Machine-learning estimates, not calculations

Pt(111)/LaP(100) junction by ML-r2SCAN+rVV10 (remark: this method failed a lab check: work of separation) → work of separation per unit area 2.65 J/m²
Pa-3 FeS2(100) on P-4m2 InGaP2(100) [zincblende (110)] by ML-r2SCAN+rVV10 → work of separation per unit area 1.05 J/m²
In(101)/Ag3Sn(021) junction by ML-r2SCAN+rVV10 → work of separation per unit area 1.27 J/m²
W(110)/Li3PO4(010) by ML-r2SCAN+rVV10 (remark: this method failed a lab check: a work of adhesion's change between two substrates) → interface separation energy 0.69 J/m²
CoAl(110)/Ta2O5(100) by ML-r2SCAN+rVV10 (remark: this method failed a lab check: a work of adhesion's change between two substrates) → interface separation energy 1.24 J/m²
Mg3Nb6O11(11-20)/CaPtO3(110) junction by ML-r2SCAN+rVV10 → work of separation per unit area 3.92 J/m²
GeAsSe(001)/Ba2HfS4(001) junction by ML-r2SCAN+rVV10 → work of separation per unit area 0.32 J/m²
VB(111)/ZrSi(111) junction by ML-r2SCAN+rVV10 → work of separation per unit area 3.73 J/m²
Ag(111)/Y2SiO5(001) by ML-r2SCAN+rVV10 (remark: this method failed a lab check: a work of adhesion's change between two substrates) → interface separation energy 0.74 J/m²
W2C(101)/Tl2O(0001) junction by ML-r2SCAN+rVV10 (remark: this method failed a lab check: work of separation) → work of separation per unit area 1.47 J/m²
Pmmn CuTe(001) on C2/m TiO(20-1) by ML-r2SCAN+rVV10 → work of separation per unit area 1.79 J/m²
Pm-3m TmTl(111) on P42/mnm TiO2(101) by ML-r2SCAN+rVV10 (remark: this method failed a lab check: work of separation) → work of separation per unit area 2.71 J/m²